| Compound | Symmetry | Case | Theory | Remark | Result |
|---|---|---|---|---|---|
| clinobarylite (BaBe2Si2O7) | - | substitutional aluminum impurity at the beryllium site, at the defect's most favorable μ limit | ML-r2SCAN with HSE06 band edges | further charges may be stable | formation energy with Fermi level in mid gap -0.18 eV |
| lead zirconate | Pbam | sodium interstitial defect | an ML model of the study of a defect (r2SCAN, against HSE06's band edges) | further charges may be stable | defect's formation energy in mid-gap, under the growth that favours it 1.63 eV |
| cadmium selenide | F-43m | hydrogen interstitial defect | an ML model of the study of a defect (r2SCAN, against HSE06's band edges) | further charges may be stable | defect's formation energy in mid-gap, under the growth that favours it 1.34 eV |
| ordered Ti0.875Zr0.125O2 | P1 | substitutional fluorine impurity at the oxygen site, at the defect's most favorable μ limit | ML-r2SCAN with HSE06 band edges | further charges may be stable | formation energy with Fermi level in mid gap -1.29 eV |
| ordered Mg0.75Zn0.25O | Pmmm | hydrogen interstitial defect, at the defect's most favorable μ limit | ML-r2SCAN with HSE06 band edges | further charges may be stable | formation energy with Fermi level in mid gap 1.92 eV |
| HfGeO4 | I41/a | interstitial H | an ML model of the study of a defect (r2SCAN, against HSE06's band edges) | further charges may be stable | defect's formation energy in mid-gap, under the growth that favours it 1.33 eV |
| Ca2Tb2Se5 | P-3m1 | interstitial selenium, at the defect's most favorable μ limit | ML-r2SCAN+rVV10 with HSE06 band edges | further charges may be stable | formation energy with Fermi level in mid gap 1.47 eV |
| Al3ScO6 | Ia-3 | aluminum monovacancy, at the defect's most favorable μ limit | ML-r2SCAN with HSE06 band edges | further charges may be stable | formation energy with Fermi level in mid gap 1.86 eV |